| compound | functional | remark | result |
|---|---|---|---|
| FeAs₂(001)/Sb₂S₃(100) heterojunction | ML-r2SCAN+rVV10 with HSE06 band edges | - | hole barrier from FeAs₂ into Sb₂S₃ 0.50 eV |
| Si0.59375Ge0.40625/Si0.625Ge0.375 on Zn0.875Cd0.125S(001) | ML-HSE06+SOC | this method failed a lab check | hole barrier from Si₀.₅₉₃₇₅Ge₀.₄₀₆₂₅ into Si₀.₆₂₅Ge₀.₃₇₅ 0.02 eV |
| GeSe(100) deposited on ScNiBi(110) | ML-r2SCAN+rVV10 | this method failed a lab check | work per unit area to separate the interface into two free surfaces 1.08 J/m2 |
| In(101)/LiF(001) (rock salt structure) interface | ML-r2SCAN+rVV10 with HSE06 band edges | - | n-SBH 5.87 eV |